Output of a DFT surrogate for possibly hypothetical materials.

Formula & Symmetry & System & Functional & Remark & Result \\
\hline
amorphous SiO2/HfO2 with an oxide layer of 75% Nb and 25% Sc & - & - & ML-DFT-r2SCAN & a learned potential made the glass; this method failed a lab check; the HfO2 is largely crystalline & threshold voltage shift -0.144 V \\
amorphous Te66Zn34 oxide & - & - & ML-r2SCAN+rVV10 & a learned potential made the glass & mass density (ρ) 5.51 g cm⁻³ \\
cadmium beryllium selenide CdBe₂Se₃ & No. 43 & interstitial H & an ML model of the study of a defect (r2SCAN, against HSE06's band edges, with one trapped carrier's self-interaction removed) & further charges may be stable & E_form (mid-gap Fermi level, growth conditions favoring the defect) 2.02 eV \\
La-Ru-Ga compound La₄RuGa & No. 15 & - & ML-DFT-r2SCAN & - & Drude plasma frequency 2.17 eV \\
GaAs₁₋ₓSbₓ (x = 0.9375)–InAs₁₋ₓPₓ (x = 0.875) heterointerface on GaP(001) & - & - & ML-HSE06 with spin–orbit coupling & this method failed a lab check & ΔE_v (first layer relative to the second layer) 1.31 eV \\
RaAg2SiS4 & I222 & - & ML-DFT-r2SCAN & - & compression modulus 43.2 GPa \\
monolayer ZrS2 on Au(111) & - & - & ML-r2SCAN+rVV10 & - & work of adhesion W_adh for rigid separation 0.62 J/m2 \\
GaMn/amorphous ZrO₂, interfacial oxygen 2 nm⁻² & - & - & ML-DFT-r2SCAN & a learned potential made the glass & work of adhesion W_ad for rigid separation 1.70 J/m2 \\